Machine-learning estimates for known or invented materials (not simulated directly):

When the TbIrIn5(001) surface (P4/mmm, No. 123) is calculated with ML-r²SCAN, the E_vac − EF is 3.99 eV.
We ran ML-r2SCAN+rVV10 on In2Sb2Se6 (Pc) and found that its shear modulus is 12.1 GPa.
When K3VS4 (I-43m) is calculated with ML-r2SCAN, averaged at 300 K, over all directions, the avg. mh* is 1.71 m₀.
When Ba2Ca3Mn2Ga3N3O8 (Cmcm) (at 300 K) is calculated with ML-r²SCAN, the phonon thermal conductivity of the isotopically pure crystal is 3.9 W m-1 K-1.
When BaHf7WO18 (P2/c, No. 13) is calculated with ML-r²SCAN, the mh is 5.6 m₀.
When a pair of Ca_Y and Y_Ca antisite defects in YCaC2 (P4/mmm, No. 123) (charge: 0) is calculated with ML-r²SCAN, the swap energy ΔE_swap for two nearby atoms is 0.14 eV.
When two-layer ZnBr2 is calculated with ML-r2SCAN+rVV10 (remark: this method failed a lab check), the work of adhesion (Wad) is 0.189 J m-2.
When Rb2Zr2TiP2O12 (P-3, No. 147) is calculated with ML-r²SCAN, the me* is 5.1 m₀.